Machine-learning estimates, not calculations

According to ML-predicted HSE06, a single Li atom replacing Si with an empty O lattice site as its nearest neighbour in low quartz (SiO2) (remark: shallow levels aren't counted) has a distance of the +2/+1 level below the conduction band of 7.65 eV. At the surrogate HSE06 level, the Ga_Al-P_Al pair in wurtzite AlN in P63mc (remark: shallow levels aren't counted) shows a E_C − ε(+2/0) of 1.72 eV. At the surrogate HSE06 level, the Na_Sn substitutional defect directly beside F at a site normally held by O in rutile SnO2 in P42/mnm (remark: shallow levels aren't counted) shows a transition level below conduction band (-1/-2) of 1.5 eV. According to ML-HSE06, a vacancy left by a missing Si atom as a nearest neighbour of the Cl_i defect in 3C-SiC in F-43m (remark: shallow levels aren't counted) has a 0/-1 level below the conduction band minimum of 0.3 eV. At the ML-predicted HSE06 level, a nearest-neighbor pair of a beryllium atom at an interstitial site and substitutional nitrogen on the oxygen sublattice in rutile GeO2 in P42/mnm (remark: shallow levels aren't counted) shows a +2/+1 level below the conduction band minimum of 3.27 eV. At the surrogate HSE06 level, the 1NN complex of one Ga atom in place of a host Zn atom with the Mo-on-Zn substitution in wurtzite ZnO (remark: shallow levels aren't counted) shows an energy of the +3/+2 transition below the conduction band bottom of 1.1 eV. At the surrogate HSE06 level, a single W interstitial immediately neighbouring As occupying one S site in tungstenite (WS2) in P63/mmc (remark: shallow levels aren't counted) shows a +1/0 transition level relative to the CBM (downward) of 0.21 eV. At the surrogate HSE06 level, an extra Cr atom between lattice sites and the P_B substitutional defect on neighbouring sites in hexagonal BN (remark: shallow levels aren't counted) shows a -1/-2 level below the conduction band minimum of 0.15 eV.